HfAlC2 [P4/mmm], neutral C vacancy / ML-r²SCAN / change in total supercell magnetisation on introducing a vacancy: -0.009 μ_B
MnV2O7 [P21/c] / ML-r2SCAN+U / ferromagnetic stabilization energy relative to the lowest competing magnetic order: -3 meV per magnetic atom
Sr8Y3Fe12As16Pd [P21/m] / ML-r²SCAN / interband part of Im ε(ω) at a photon energy of 0.5 eV: 17.5
Sc3AuIn2 [P4/mmm] / ML-r²SCAN / transverse contraction ratio: 0.294
silicon telluride (Si2Te3) [P-31m] / ML-r2SCAN+rVV10 / Fermi-level density of states: 0.408 per eV per atom
YOIn [P63/mmc] / ML-r²SCAN / real dielectric function ε1(633 nm): -4.7
Sr4PtO6 [R-3c] / ML-r²SCAN / infrared intensity sum: 6245 km/mol
CsTl3Sn [Cmcm] / ML-r²SCAN / lowest plasmon energy: 8.8 eV